Machine-learning estimates, not calculations

Crystal	Symmetry	Case	Theory	Remark	Result
monoclinic HfO2	P21/c	substitutional Na on the Hf site immediately neighbouring Y on the Hf sublattice	ML-estimated HSE06	shallow levels aren't counted	transition level above valence band (-1/-2) 1.17 eV
baddeleyite (ZrO2)	-	I_O-Ti_Zr complex	ML-HSE06	-	binding energy of the pair in charge state -2 0.86 eV
3C-SiC	-	1NN complex of one Cd atom in place of a host C atom with the Sr_C substitutional defect	ML-estimated HSE06	-	binding energy (positive if they attract) (Cd_C(-1) + Sr_C(-1) → Cd_C–Sr_C(-2)) 1.1 eV
zinc-blende SiGe	F-43m	Al_Ge-S_Ge pair, an ordered alloy	ML-HSE06	shallow levels aren't counted	ε(+1/0) measured down from the conduction band edge 0.24 eV
α-quartz GeO2	P3121	C on O's site next to Ga on Ge's site	surrogate HSE06	-	fixed-charge binding energy for C_O(+2) + Ga_Ge(0) → C_O–Ga_Ge(+2) 3.37 eV
wurtzite AlN	P63mc	Mg on Al's site next to Ni on Al's site	ML-predicted HSE06	shallow levels aren't counted	transition level above valence band (+1/0) 0.19 eV
β-Ga2O3	-	Cu_Ga substitutional defect as a nearest neighbour of a single Cu atom replacing Ga	ML-HSE06	shallow levels aren't counted	transition level below conduction band (+1/0) 3.57 eV
CuAu-type InGaAs2	-	Ga_In-Y_Ga complex, an ordered alloy	surrogate HSE06	-	binding energy for all-neutral constituents 0.09 eV